Surrogate-model predictions

## CrB-type TaB (001) grown on rhombohedral CuRhO₂ (01-12)
estimated r2SCAN+rVV10 results
remark: this method failed a lab check: work of separation
work of separation (WoS): 3.56 J/m²

## rhombohedral Bi₂GeTe₄ (0001) grown on cubic GeTe (111)
estimated r2SCAN+rVV10 results
work of separation (WoS): 0.45 J/m²

## hexagonal Co (0001) grown on cubic Nb₃Sn (111)
estimated r2SCAN+rVV10 results
work of separation (WoS): 3.62 J/m²

## cubic Fe₄N (111) grown on cubic LaRh₂ (111)
estimated r2SCAN+rVV10 results
work of separation (WoS): 3 J/m²

## fcc Pd (111) grown on hexagonal Tc (10-11)
estimated r2SCAN+rVV10 results
work of separation (WoS): 5.32 J/m²

## C40 NbGe₂ (0001) grown on rhombohedral NaNO₃ (0001)
estimated r2SCAN+rVV10 results
remark: this method failed a lab check: work of separation
work of separation (WoS): 1.67 J/m²

## F-43m HoAuSn(110) on P-3m1 La2O2S(01-11)
estimated r2SCAN+rVV10 results
work of separation (WoS): 1.21 J/m²

## fcc Th (100) grown on monoclinic NbTe₂ (20-1)
estimated r2SCAN+rVV10 results
work of separation (WoS): 1.84 J/m²

## rhombohedral LaCuO₃ (11-20) grown on rhombohedral SrCN₂ (01-12)
estimated r2SCAN+rVV10 results
remark: this method failed a lab check: work of separation
work of separation (WoS): 1.06 J/m²

## orthorhombic ZrSi (010) grown on tetragonal PdHg (110)
estimated r2SCAN+rVV10 results
work of separation (WoS): 2.2 J/m²

## C2/m Ni3Sn4(100) on Pm-3m ZrRh3(100)
estimated r2SCAN+rVV10 results
work of separation (WoS): 3.73 J/m²

## Pm-3m CoAl(100) on R-3m KHoS2(0001)
estimated r2SCAN+rVV10 results
remark: this method failed a lab check: work of separation
work of separation (WoS): 0.5 J/m²

## HfGeO₄ (112)–TiAl (101) interface
estimated r2SCAN+rVV10 results
remark: this method failed a lab check: a work of adhesion's change between two substrates
interfacial cleavage energy: 2.58 J/m²

## Pnnm Pd2B(110) on Pm-3m KMgH3(110)
estimated r2SCAN+rVV10 results
remark: this method failed a lab check: work of separation
work of separation (WoS): 1.44 J/m²

## hexagonal Ti (0001) grown on fcc Co (111)
estimated r2SCAN+rVV10 results
work of separation (WoS): 5.24 J/m²

## perovskite YScO₃ (001) grown on antifluorite Mg₂Si (110)
estimated r2SCAN+rVV10 results
work of separation (WoS): 1.44 J/m²

## P4/nmm HfSiS(001) on P-3m1 Pr2O2S(0001)
estimated r2SCAN+rVV10 results
remark: this method failed a lab check: work of separation
work of separation (WoS): 0.57 J/m²

## trigonal CaI₂ (0001) grown on monoclinic Zn₂V₂O₇ (110)
estimated r2SCAN+rVV10 results
work of separation (WoS): 0.25 J/m²

## Pm-3m Sr3SnO(110) on Ibam Ba2ZnSb2(010)
estimated r2SCAN+rVV10 results
remark: this method failed a lab check: work of separation
work of separation (WoS): 0.59 J/m²

## C15 MgCu₂ (100) grown on tetragonal Zr₃Te (100)
estimated r2SCAN+rVV10 results
work of separation (WoS): 2.49 J/m²

## orthorhombic FeAl₃Si₂ (001) grown on cubic LuRh₂ (100)
estimated r2SCAN+rVV10 results
work of separation (WoS): 4.64 J/m²

## R-3 ZnPtF6(01-12) on Fm-3m HfO2(110)
estimated r2SCAN+rVV10 results
work of separation (WoS): 0.9 J/m²

## Fm-3m TbAs(100) on I4/mmm Cs2HgO2(001)
estimated r2SCAN+rVV10 results
remark: this method failed a lab check: work of separation
work of separation (WoS): 0.37 J/m²

## F-43m ScPtSb(110) on Pm-3m LaAlO3(110)
estimated r2SCAN+rVV10 results
work of separation (WoS): 1.64 J/m²